Ag2YAlTe4 (I-4)
functional: ML-r2SCAN+rVV10
bulk modulus −V(∂P/∂V): 41 GPa